# Properties predicted by machine learning for materials that may not exist (not first-principles results)

According to ML-r²SCAN, CaAg2Si2 (space group I4/mmm) (remark: without LO-TO splitting) has a maximum zone-center phonon frequency (no LO-TO splitting) of 445 cm⁻¹.

According to ML-r²SCAN, Sr2InF6 (space group P-1) (remark: without LO-TO splitting) has a maximum zone-center phonon frequency (no LO-TO splitting) of 410 cm⁻¹.

At the ML-B3LYP level, Zn3MgS4 (space group No. 160) (remark: without LO-TO splitting) shows a maximum zone-center phonon frequency (no LO-TO splitting) of 388 cm⁻¹.

According to ML-r2SCAN+U, ZnSO4 (space group No. 63) (remark: without LO-TO splitting) has a maximum zone-center phonon frequency (no LO-TO splitting) of 1223 cm⁻¹.

According to ML-r2SCAN+U, InCoO4 (space group No. 14) (remark: without LO-TO splitting) has a maximum zone-center phonon frequency (no LO-TO splitting) of 753 cm⁻¹.

At the ML-r2SCANh level, LaBiO4 (space group P2/c) (remark: without LO-TO splitting) shows a maximum zone-center phonon frequency (no LO-TO splitting) of 632 cm⁻¹.

According to ML-r²SCAN, Y3Mn6SnIr3C (space group No. 29) (remark: without LO-TO splitting) has a maximum zone-center phonon frequency (no LO-TO splitting) of 494 cm⁻¹.

According to ML-r²SCAN, SrSc2O4 (space group No. 227) (remark: without LO-TO splitting) has a maximum zone-center phonon frequency (no LO-TO splitting) of 627 cm⁻¹.

According to ML-r2SCANh, Ba4Ru3HfO12 (space group No. 107) (remark: without LO-TO splitting) has a maximum zone-center phonon frequency (no LO-TO splitting) of 755 cm⁻¹.

According to ML-r²SCAN, PbAs2Nb2O9 (space group No. 36) (remark: without LO-TO splitting) has a maximum zone-center phonon frequency (no LO-TO splitting) of 945 cm⁻¹.

According to ML-r²SCAN, NiSi3P4 (space group No. 121) (remark: without LO-TO splitting) has a maximum zone-center phonon frequency (no LO-TO splitting) of 511 cm⁻¹.

According to ML-r2SCAN+rVV10, BaAc2Te4 (space group No. 122) (remark: without LO-TO splitting) has a maximum zone-center phonon frequency (no LO-TO splitting) of 125 cm⁻¹.